Surrogate-model predictions

| compound | space group | case | method | remark | result |
|---|---|---|---|---|---|
| α-Al2O3 | - | one Y atom in place of a host Al atom and substitutional As on the O site on neighbouring sites | surrogate HSE06 | shallow levels aren't counted | ε(+4/+3) referenced to the valence band edge 0.76 eV |
| bulk 2H-WSe2 | - | nearest-neighbor pair of Mo replacing a W atom and La replacing a W atom | ML-estimated HSE06 | shallow levels aren't counted | ε(+1/0) − E_V 0.13 eV |
| BN | F-43m | C on N's site next to Ti on B's site | ML-HSE06 | shallow levels aren't counted | 0/-1 level relative to the VBM 5.06 eV |
| bulk 2H-WS2 | - | Mo_W-Cu_i complex | surrogate HSE06 | shallow levels aren't counted | transition level above valence band (0/-1) 1.47 eV |
| rhombohedral LaAlO3 | R-3c | Y-on-La substitution in the first coordination shell of substitutional N on the O site | surrogate HSE06 | shallow levels aren't counted | +4/+3 level relative to the VBM 0.48 eV |
| Hf0.5Zr0.5O2 in hafnia's polar orthorhombic form, with Hf and Zr in alternate (001) planes | - | Fe on the Zr sublattice as a nearest neighbour of the P_Hf substitutional defect | ML-estimated HSE06 | shallow levels aren't counted | ε(+2/+1) − E_V 0.78 eV |
| low quartz (SiO2) | - | extra, interstitial F atom beside Y on the Si site | ML-predicted HSE06 | shallow levels aren't counted | location of ε(+1/0) above the valence band edge 0.98 eV |
| cubic diamond (C) | - | interstitial K atom in the first coordination shell of substitutional Be on the C site | estimated HSE06 | shallow levels aren't counted | transition level above valence band (0/-1) 1.62 eV |
| 4H-SiC | P63mc | complex of oxygen substituting for carbon and an antimony atom occupying a carbon site | ML-HSE06 | shallow levels aren't counted | transition level above valence band (+3/+1) 1.28 eV |
| diamond cubic Si | Fd-3m | Hf_Si-In_Si complex | ML-predicted HSE06 | shallow levels aren't counted | +1/0 ionization level above the VBM 0.15 eV |
| 2H-MoS2 | - | single Ga atom replacing Mo as a nearest neighbour of substitutional N on the S site | surrogate HSE06 | shallow levels aren't counted | ε(0/-1) above the valence band maximum 0.27 eV |
| wurtzite AlN | - | Re at a site normally held by Al and Ga occupying one N site on neighbouring sites | ML-HSE06 | shallow levels aren't counted | transition level for +3/+2 relative to the VBM 0.86 eV |
| hexagonal La2O3 | - | vacant La site and Fe at an interstitial site side by side | ML-predicted HSE06 | shallow levels aren't counted | transition level above valence band (0/-1) 2.34 eV |
| zinc-blende GaAs | - | F_As-Nb_Ga complex | ML-estimated HSE06 | shallow levels aren't counted | transition level above valence band (0/-2) 1.29 eV |
| hexagonal GaN | - | C substituting for N and a single Zr atom replacing Ga on neighbouring sites | ML-HSE06 | shallow levels aren't counted | transition level above valence band (+1/0) 0.34 eV |
| orthorhombic Si2N2O | - | one Se atom in place of a host O atom next to the F-on-O substitution | ML-estimated HSE06 | shallow levels aren't counted | transition level above valence band (+2/+1) 0.44 eV |